Estimates, from a fitted model

ML-estimated work function Φ [eV]
Nb3O: 3.73
I5H3FCs2: 4.17
Yb15B19: 2.44
ZrS1.7Se0.3: 5.30
B3Zr: 4.53
Sc2CuO4: 5.28
BaGeO4Sr: 3.95
Eu2In12Ge3S15: 4.57
P6/mmm MgB1.66C0.34: 3.49
Ba1.802Cd0.01H2.618Br: 3.19
GaCuP2Se6: 5.36
TlGd0.41Sb0.59Te2: 4.50
Sn3GeTeSe3: 4.74
CMg3: 3.41
MnCo0.97Fe0.03Ge: 4.37
AsPbS3: 5.05
Tb0.42Y0.58RhIn5: 4.07
Ga2CuS4: 5.80
SrFe1.37Co0.63As2: 2.63
Ge0.9Co0.1: 4.68
FMnSeSr: 3.64
MnCu10Sn4Te14Se: 5.08
K6Yb2Ag2Se7: 3.69
Sn2Se3: 4.92
In0.2Ge0.36TePb0.4P0.04: 4.78
La0.3Pr0.7B6: 2.66
CsFe2P2: 1.55
CoVSe2F6: 5.79
Li4Au3: 3.21
Cs2RbAgF6: 5.17
BAu: 5.01
Fm-3m Zr0.5Hf0.5C0.95: 4.05